Neural-network predictions for possibly hypothetical materials.

ML-r2SCAN meta-GGA run on crystalline technetium/amorphous hafnium oxide, with 7 O/nm² at the interface (remark: a learned potential made the glass) finished: unrelaxed work of separation = 2.21 J/m²
ML-r2SCAN meta-GGA run on crystalline TaLuC₂/amorphous hafnium silicate (remark: a learned potential made the glass) finished: unrelaxed work of separation = 1.45 J/m²
ML-r2SCAN meta-GGA run on Ru₃Zr/amorphous hafnium oxide (remark: a learned potential made the glass) finished: unrelaxed work of separation = 2.96 J/m²
ML-r2SCAN meta-GGA run on AuPd/amorphous alumina, with 7 O/nm² at the interface (remark: a learned potential made the glass) finished: unrelaxed work of separation = 1.89 J/m²
ML-r2SCAN meta-GGA run on crystalline Co₃Au/amorphous zirconia (remark: a learned potential made the glass) finished: unrelaxed work of separation = 1.19 J/m²
ML-r2SCAN meta-GGA run on Zr₃Pt/amorphous zirconia (remark: a learned potential made the glass) finished: unrelaxed work of separation = 4.01 J/m²
ML-r2SCAN meta-GGA run on largely disordered Mo₃La/amorphous alumina (remark: a learned potential made the glass) finished: unrelaxed work of separation = 3.31 J/m²
ML-r2SCAN meta-GGA run on W3Cr on amorphous Al2O3 (remark: a learned potential made the glass) finished: unrelaxed work of separation = 2.49 J/m²
ML-r2SCAN meta-GGA run on Lu3Au on amorphous Al2O3 (remark: a learned potential made the glass) finished: unrelaxed work of separation = 3.79 J/m²
ML-r2SCAN meta-GGA run on Ga₃Zr/amorphous zirconia (remark: a learned potential made the glass) finished: unrelaxed work of separation = 1.28 J/m²
ML-r2SCAN meta-GGA run on Ni₃Pt/amorphous alumina (remark: a learned potential made the glass) finished: unrelaxed work of separation = 1.54 J/m²
ML-r2SCAN meta-GGA run on crystalline YTc/amorphous alumina (remark: a learned potential made the glass) finished: unrelaxed work of separation = 3.79 J/m²
ML-r2SCAN meta-GGA run on TlRe/amorphous alumina (remark: a learned potential made the glass) finished: unrelaxed work of separation = 0.34 J/m²
ML-r2SCAN meta-GGA run on largely disordered Tl₃V/amorphous hafnium silicate (remark: a learned potential made the glass) finished: unrelaxed work of separation = 0.52 J/m²
ML-r2SCAN meta-GGA run on crystalline BaAlN₂/amorphous alumina, with 4.5 O/nm² at the interface (remark: a learned potential made the glass) finished: unrelaxed work of separation = 2.59 J/m²
ML-r2SCAN meta-GGA run on largely disordered Cd₃Ca/amorphous hafnium oxide (remark: a learned potential made the glass) finished: unrelaxed work of separation = 2.12 J/m²